1. strontium silver zinc silicide (Sr2AgZn4Si3) (P-4m2): ML-r2SCAN plasma frequency 4.10 eV